A fitted model's guesses for known or invented materials (not calculations):

ML-r2SCAN gives Ag₃NSO₃ (R3c, no. 161) a conduction-band effective mass of 0.47 mₑ.

ML-r2SCAN predicts that Ge₂Si₄As (P-3m1, no. 164) has an average linear thermal expansion coefficient at 300 K of 6.0 ppm/K.

ML-r2SCAN predicts that Cu₂Ru₃O₈(310) surface (C2/m, no. 12) has a WF of 5.38 eV.

ML-r2SCAN predicts that Sc₃Ni₂Si₂I (P6₃/mmc, no. 194) has an incompressibility of 73 GPa.

ML-r2SCAN gives Li₂BC₅ (Cmcm, no. 63) an incompressibility of 147 GPa.

ML-r2SCAN predicts that Y₆Sc₂Ag₉Pd₃Rh(111) surface (Cmmm, no. 65) has a sulfur adsorption energy calculated with the r²SCAN functional of -3.13 eV.

ML-r2SCAN predicts that the (110) surface of HfPoS (Imma) has a surface formation energy of 0.25 J/m^2.

ML-r2SCAN gives CsAuIn₄ (P4/nmm, no. 129) an electron-phonon resistivity at 300 K of 31.5 micro-ohm cm.

ML-HSE06 with spin-orbit coupling where it matters, over all directions gives CdGa₄As₄S (R3m, no. 160) a conduction-band effective mass of 0.076 mₑ.

ML-r2SCAN gives Zr₅TaC₅ (P-6, no. 174) an electron-phonon resistivity at 300 K of 34.9 micro-ohm cm.

ML-r2SCAN with HSE06 band edges predicts that NbPt₂ deposited on c-BN(110) (remark: this method failed a lab check) has a ΦBn of 3.14 eV.

ML-r2SCAN with HSE06 band edges gives MgIr₂ deposited on diamond(001) (remark: this method failed a lab check) a ΦBn of 4.33 eV.

ML-r2SCAN gives CsNaSi₂O₅ (Pna2₁, no. 33) an electronic contribution to the dielectric constant of 2.41.

ML-DD-RSH-CAM predicts that Mg_Cd in MgCd₃O₄ (Pmmm, no. 47) (remark: further charges may be stable) has a transition level ε(0/-) measured from the VBM of 2.77 eV.

ML-HSE06 gives Ba2MgZrSe5 (Cmc21) an estimated band gap Eg of 1.50 eV.

ML-r2SCAN gives IrNb deposited on amorphous Al₂O₃, interfacial oxygen 2 nm⁻² (remark: a learned potential made the glass; this method failed a lab check) a gate electrode EWF of 4.35 eV.